# Output of a DFT surrogate for materials that may not exist (not calculations)

ML-r²SCAN+rVV10 run on MgPt2 (space group Fd-3m) finished: shear modulus = 68 GPa
ML-DFT (r2SCAN) run on La3Ag4Zn4 (space group Immm), neutral Ag vacancy (VAg), μ_Ag at the Ag-rich limit finished: defect formation energy = 0.84 eV
ML-HSE06 + spin-orbit coupling run on MgTe/ZnTe on GaSb(001) (remark: this method failed a lab check) finished: hole barrier from the first layer into the second = -0.67 eV
ML-DFT (r2SCAN) run on lanthanum metal (space group P63/mmc), titanium dissolved at low concentration finished: heat of solution from its element = 0.84 eV
ML-DFT (r2SCAN) run on BaMg2As2(10-11) surface (space group P-3m1) finished: ionization energy = 3.77 eV
ML-r²SCAN+rVV10 with HSE06 band edges run on film of pyrochlore La2Zr2O7(110) on orthorhombic CsS(101), lattice match 2 finished: valence offset (film less substrate) = -1.79 eV
ML-r²SCAN+D3 run on Si0.1Sb0.14Te0.68S0.08 glass (remark: a learned potential made the glass) finished: formation energy = -0.02 eV/atom
an ML model of a dielectric-dependent hybrid + spin-orbit coupling run on β-Al1.25In0.25Ga0.5O3/β-Al0.75In0.25GaO3 on β-Al1.5In0.5O3(010) (remark: this method failed a lab check) finished: hole barrier from the first layer into the second = -0.17 eV
an ML model of a dielectric-dependent hybrid + spin-orbit coupling run on β-Al1.25In0.25Ga0.5O3/β-(Al0.375Ga0.625)2O3, (001) orientation, at the in-plane lattice constant of β-Al0.75In0.25GaO3 (remark: this method failed a lab check) finished: electron barrier from the first layer into the second = -0.03 eV
ML-DFT (r2SCAN) run on CsLa3Th2N6 (space group P-3m1) finished: estimated band gap = 0.95 eV
ML-DFT (r2SCAN) run on Mn (space group P63/mmc), dilute S solute finished: heat of solution from its element = -0.26 eV
ML-DFT (r2SCAN) run on Ag3Ir/a-Al2O3 gate stack (remark: a learned potential made the glass; this method failed a lab check) finished: effective work function = 4.21 eV
ML-DFT (r2SCAN) run on Sn0.49W0.28Al0.23O2.165 glass (remark: a learned potential made the glass) finished: static dielectric constant = 12.0
ML-r²SCAN+rVV10 run on Hg2Cd2Te3Se(111) surface (space group Pmm2) finished: surface energy = 0.34 J/m2
ML-r²SCAN+rVV10 run on BaPbOTe (space group P6/mmm) finished: mean electron mass = 0.32 m_e
ML-r²SCAN+rVV10 run on RbIn4As3S2 (space group P-4m2) finished: bulk modulus = 42.7 GPa